Surrogate-model predictions

| formula | system | method | migration barrier [eV] |
|---|---|---|---|
| zinc-blende ZnS | Sn_i diffusion, q = 0 | ML-HSE06 hybrid DFT | 0.82 |